Machine-learning estimates for real and hypothetical materials (not first-principles results).

When monoclinic RePb2TeO6 (space group P21/c, #14) is calculated with ML-HSE06, on the structure from r2SCAN+U, the electronic contribution to the relative permittivity at the HSE06 level is 6.31.
We ran ML-r2SCAN, quasi-harmonic to first order on Ni2Re2Al3 (space group I4/mmm) and found that its r2SCAN-calculated average linear thermal expansivity at room temperature is 8.0 10⁻⁶/K.
We ran ML-r2SCAN+rVV10 on Ba and Y on each other's sites in BaY2Te4 (space group Pnma) (charge: 0) and found that its ΔE for site exchange of a nearby atom pair is 1.75 eV.
We ran ML-r2SCAN+rVV10 with HSE06 band edges on a Fm$\bar{3}$m CaF$_2$ (111)/Cmc2$_1$ BaMgF$_4$ (010) heterostructure and found that its E$_v$(CaF$_2$) - E$_v$(BaMgF$_4$) is 0.57 eV.
When Cmcm HfSi$_2$ (010) on a Fm$\bar{3}$m MgO (100) substrate is calculated with ML-r2SCAN+rVV10 (remark: this method failed a lab check), the W$_{sep}$ is 0.95 J m⁻².
We ran ML-r2SCAN+rVV10 with HSE06 band edges on a Cmce BaB$_2$Se$_6$ (001)/P2/c GdTaO$_4$ (001) heterostructure (remark: 4f levels left out) and found that its E$_v$(BaB$_2$Se$_6$) - E$_v$(GdTaO$_4$) is 2.41 eV.
When Ru3Al on amorphous HfO2 is calculated with ML-r2SCAN (remark: a learned potential made the glass; this method failed a lab check), the effective work function is 4.19 eV.
We ran ML-r2SCAN+rVV10 on a-Mg$_{0.54}$Hf$_{0.46}$O$_{1.23}$N$_{0.15}$ (remark: a learned potential made the glass) and found that its Young's modulus is 141 GPa.
We ran ML-r2SCAN+rVV10 on BaSrPH (space group C2/m) and found that its effective mass of a hole (m*$_h$) is 1.38 m_e.
We ran ML-r2SCAN+rVV10 on Fm$\bar{3}$m TbN (100) on a Cmc2$_1$ Ag$_2$GeS$_3$ (100) substrate, coincidence cell 2 (remark: this method failed a lab check) and found that its W$_{sep}$ is 0.67 J m⁻².
When Eu$_3$Si$_2$O$_7$ (space group I4/mmm) is calculated with ML-r2SCAN, the predicted electronic band gap is 0.00 eV.
We ran ML-r2SCAN on amorphous Si58K22Ge20 oxide (remark: a learned potential made the glass) and found that its ε$_s$ is 5.47.
When amorphous Sb58Si37Zn5 oxide is calculated with ML-r2SCAN+rVV10 (remark: a learned potential made the glass), the Young's modulus is 63 GPa.
When bilayer HfZrS4 is calculated with ML-r2SCAN+rVV10 (remark: this method failed a lab check), the work of separation W$_{sep}$ is 0.274 J m⁻².
When Dy$_4$Al$_6$Te$_5$Se$_4$O$_{15}$ (space group P1) is calculated with an ML model of an optimally tuned hybrid with spin-orbit coupling (remark: 4f levels left out), the predicted electronic band gap is 1.45 eV.
We ran ML-r2SCAN+rVV10 on amorphous P10In8Te82 (remark: a learned potential made the glass) and found that its Young's modulus is 20.5 GPa.
We ran ML-r2SCAN+rVV10 on P6$_3$/mmc MoSe$_2$ (0001) on a R$\bar{3}$m Al$_4$C$_3$ (0001) substrate, coincidence cell 2 (remark: this method failed a lab check) and found that its W$_{sep}$ is 0.46 J m⁻².
We ran ML-r2SCAN on intermetallic LaBe(210) surface (space group Pnma) and found that its surface energy per unit area is 0.87 J m⁻².
When ZnTaCl3 (space group P-1) is calculated with ML-HSE06, the electronic dielectric constant is 5.27.
When GeSeTe (space group P2$_1$/c) is calculated with ML-r2SCAN+rVV10, the modulus of elasticity in shear is 9.5 GPa.
When Cmcm ScSi (001) on top of C2/m As$_2$Te$_3$ (100) is calculated with ML-r2SCAN+rVV10 with HSE06 band edges (remark: this method failed a lab check), the electron injection barrier is 0.15 eV.
When I4$_1$/amd TiO$_2$ (112) on a P2/c GdTaO$_4$ (010) substrate is calculated with ML-r2SCAN+rVV10 (remark: this method failed a lab check), the W$_{sep}$ is 1.44 J m⁻².
We ran ML-r2SCAN+rVV10 with HSE06 band edges on P3121 Se(10-10) on P63mc PbI2(0001) [4H polytype], fit 2 and found that its E$_v$(Se) - E$_v$(PbI$_2$) is 1.18 eV.
When La$_{0.5}$Bi$_{0.5}$Al$_{0.25}$Sc$_{0.75}$O$_3$/AgTa$_x$Sb$_{1-x}$O$_3$ (x = 0.5) grown on SrTi$_{0.25}$Hf$_{0.75}$O$_3$(001) is calculated with an ML model of a dielectric-dependent hybrid + SOC (remark: this method failed a lab check), the E$_c$(AgTa$_{0.5}$Sb$_{0.5}$O$_3$) - E$_c$(La$_{0.5}$Bi$_{0.5}$Al$_{0.25}$Sc$_{0.75}$O$_3$) is -0.39 eV.